Machine-learning estimates, not calculations

According to ML-r2SCAN+rVV10, hexagonal C(0001) grown on Nb3Au(111) has a work of separation of 1.16 J/m².